1. Ti$_4$MnSb$_2$ [I4/mcm, tetragonal]: ML-r2SCAN bulk modulus of elasticity 83 GPa
2. Pt$_3$Sr$_4$ [R$\bar{3}$m, rhombohedral]: ML-r2SCAN+rVV10 bulk modulus of elasticity 47 GPa
3. Nd2Ru2O7 [Fd-3m]: ML-r2SCAN bulk modulus of elasticity 199 GPa
4. Bi$_6$PbS$_{10}$ [R$\bar{3}$m, rhombohedral]: ML-r2SCAN+rVV10 bulk modulus of elasticity 36 GPa